ML-r²SCAN+rVV10 predicts that melt-quenched amorphous Y2O3-Ta2O5 (molar ratio 59:41) (remark: a learned potential made the glass) has a mass per unit volume of 6.68 g cm⁻³.
ML-r²SCAN+rVV10 predicts that amorphous In63Sn29Li8 oxide (remark: a learned potential made the glass) has a mass per unit volume of 6.62 g cm⁻³.
ML-r²SCAN+rVV10 gives amorphous Sn30Ge23P12Te35 (remark: a learned potential made the glass) a mass per unit volume of 5.59 g cm⁻³.
ML-r²SCAN+rVV10 gives melt-quenched amorphous Se48Te29Ge12S11 (remark: a learned potential made the glass) a mass per unit volume of 4.55 g cm⁻³.